Surrogate-model predictions

ML-predicted HSE06 run on wurtzite AlN (P6_3mc, hexagonal), Sn–Be defect pair (Sn_Al–Be_i) finished: binding energy E_b (E_F at the VBM, energy cost of separating the pair) = -1.22 eV